Q: What does ML-HSE06+D3 give for tetragonal AlCuGe2P4 [I-42m, #121] (remark: without LO-TO splitting)?
A: The top zone-centre optical mode is 467 cm^-1.

Q: What does ML-PBEsol+U give for monoclinic K2EuAsPtO5 [C2/m, #12] (remark: without LO-TO splitting)?
A: The top zone-centre optical mode is 819 cm^-1.

Q: What does ML-r2SCAN+rVV10 give for triclinic PtSb2S4 [P-1, #2] (remark: without LO-TO splitting)?
A: The top zone-centre optical mode is 373 cm^-1.

Q: What does ML-r2SCAN meta-GGA give for Rb6Zr5Ga2F28 [P-3m1] (remark: without LO-TO splitting)?
A: The top zone-centre optical mode is 617 cm^-1.